Estimates for ideal, clean interfaces

Calculations on YB<sub>6</sub>(110) with a PtSi(011) overlayer with estimated r2SCAN+rVV10 yield an interfacial work of separation of 2.39 J/m^2.

With estimated r2SCAN+rVV10, we obtain for Li<sub>3</sub>Sb(111) with a KLaTe<sub>2</sub>(0001) overlayer an interfacial work of separation of 0.65 J/m^2.

Calculations on Ce(001) deposited on anti-CdI2-structured Ta<sub>2</sub>C(0001) with estimated r2SCAN+rVV10 (remark: this method has passed no lab check, and failed one on pairs that react) yield an interfacial work of separation of 3.55 J/m^2.

Calculations on BiO<sub>2</sub>(100) with a Ti<sub>3</sub>Ge(101) overlayer with estimated r2SCAN+rVV10 (remark: this method failed a lab check: work of separation) yield an interfacial work of separation of 4.28 J/m^2.

Calculations on CdP<sub>2</sub>(110) with a Ru(10-11) overlayer with estimated r2SCAN+rVV10 (remark: this method failed a lab check: work of separation) yield an interfacial work of separation of 2.76 J/m^2.

Calculations on P-6m2 WC(11-20) on R-3c Ga2O3(0001) with estimated r2SCAN+rVV10 (remark: this method failed a lab check: work of separation) yield an interfacial work of separation of 2.17 J/m^2.

Calculations on hexagonal MoS<sub>2</sub>(0001) with a Nb<sub>3</sub>Ge(111) overlayer with estimated r2SCAN+rVV10 (remark: this method failed a lab check: work of separation) yield an interfacial work of separation of 1.36 J/m^2.

Calculations on Pm-3m Pd3Sn(110) on F-43m BP(110) with estimated r2SCAN+rVV10 (remark: this method failed a lab check: work of separation) yield an interfacial work of separation of 2.62 J/m^2.

Calculations on Zr<sub>5</sub>Te<sub>4</sub>(110) with a CuAu<sub>3</sub>(100) overlayer with estimated r2SCAN+rVV10 yield an interfacial work of separation of 1.57 J/m^2.

Calculations on LaAsTe(001) with a GaAs(100) overlayer with estimated r2SCAN+rVV10 yield an interfacial work of separation of 0.87 J/m^2.

Calculations on HfS<sub>2</sub>(0001) with a MgPd(100) overlayer with estimated r2SCAN+rVV10 (remark: this method failed a lab check: work of separation) yield an interfacial work of separation of 1.23 J/m^2.

With estimated r2SCAN+rVV10, we obtain for WC(11-20) with a NiAl(110) overlayer an interfacial work of separation of 3.64 J/m^2.

With estimated r2SCAN+rVV10, we obtain for NiGe(001) with a NbGe<sub>2</sub>(0001) overlayer an interfacial work of separation of 2.35 J/m^2.

Calculations on NaBr(100) with a Cu<sub>3</sub>TaTe<sub>4</sub>(100) overlayer with estimated r2SCAN+rVV10 yield an interfacial work of separation of 0.45 J/m^2.

With estimated r2SCAN+rVV10, we obtain for ErAuSn(110) with a HoTl(100) overlayer (remark: this method failed a lab check: work of separation) an interfacial work of separation of 2.46 J/m^2.

With estimated r2SCAN+rVV10, we obtain for MoSi<sub>2</sub>(110) with a LaRh(010) overlayer an interfacial work of separation of 2.46 J/m^2.

With estimated r2SCAN+rVV10, we obtain for CsAu(100) with an Ag(111) overlayer (remark: this method failed a lab check: work of separation) an interfacial work of separation of 0.98 J/m^2.

With estimated r2SCAN+rVV10, we obtain for Pm-3m LaMg(111) on P3221 SiO2(10-10) (remark: this method failed a lab check: work of separation) an interfacial work of separation of 3.27 J/m^2.

Calculations on Im-3m Na(100) on P4/nmm LaOCl(001) with estimated r2SCAN+rVV10 (remark: this method failed a lab check: work of separation) yield an interfacial work of separation of 0.26 J/m^2.

Calculations on F-43m ScPdSb(100) on P42/mnm FeGa3(001) with estimated r2SCAN+rVV10 yield an interfacial work of separation of 2.2 J/m^2.

With estimated r2SCAN+rVV10, we obtain for CuAl<sub>2</sub>(211) with a CoSi(100) overlayer an interfacial work of separation of 3.02 J/m^2.

With estimated r2SCAN+rVV10, we obtain for AgAlS<sub>2</sub>(110) with a Zn<sub>2</sub>V<sub>2</sub>O<sub>7</sub>(021) overlayer an interfacial work of separation of 0.8 J/m^2.

Calculations on AgMg(110) deposited on lithiophosphate-structured Li<sub>3</sub>PO<sub>4</sub>(110) with estimated r2SCAN+rVV10 (remark: this method failed a lab check: a work of adhesion's change between two substrates) yield an interfacial work of separation of 0.57 J/m^2.

With estimated r2SCAN+rVV10, we obtain for P21/m PbTi3O7(100) on P-3m1 Mg3Nb6O11(11-20) an interfacial work of separation of 1.99 J/m^2.

With estimated r2SCAN+rVV10, we obtain for RuAl(110) deposited on scheelite-structured PbWO<sub>4</sub>(001) (remark: this method failed a lab check: a work of adhesion's change between two substrates) an interfacial work of separation of 1.13 J/m^2.

Calculations on Cu<sub>3</sub>PSe<sub>4</sub>(010) with a LaAsTe(001) overlayer with estimated r2SCAN+rVV10 yield an interfacial work of separation of 0.64 J/m^2.

Calculations on Ce(001) deposited on rhombohedral trifluoride-structured AlF<sub>3</sub>(10−10) with estimated r2SCAN+rVV10 (remark: this method failed a lab check: a work of adhesion's change between two substrates) yield an interfacial work of separation of 1.47 J/m^2.

With estimated r2SCAN+rVV10, we obtain for Ti<sub>3</sub>O(10-10) with a Mo<sub>2</sub>C(010) overlayer an interfacial work of separation of 5.94 J/m^2.

Calculations on V(110) with a VNi<sub>3</sub>(101) overlayer with estimated r2SCAN+rVV10 yield an interfacial work of separation of 5.26 J/m^2.

With estimated r2SCAN+rVV10, we obtain for ZnTe(110) with a Mg<sub>2</sub>Sn(110) overlayer an interfacial work of separation of 0.5 J/m^2.

Calculations on Fm-3m Cu(100) on Ibam V6Si5(011) with estimated r2SCAN+rVV10 yield an interfacial work of separation of 3.02 J/m^2.

Calculations on Cu<sub>2</sub>HgGeS<sub>4</sub>(110) with an YB<sub>12</sub>(110) overlayer with estimated r2SCAN+rVV10 (remark: this method failed a lab check: work of separation) yield an interfacial work of separation of 1.91 J/m^2.